Values estimated by a neural network for real and hypothetical materials (not simulated directly).

With ML-HSE06, we obtain for O-site N (N_O) in Na2Ca2Si5O13 in P-1, no. 2 (remark: further charges may be stable) a donor level (+/0) above Ev of 0.4 eV. Calculations on MnCoPd6 in P4/mmm, no. 123 with ML-r²SCAN yield a formation energy from the elements of -0.2 eV/atom.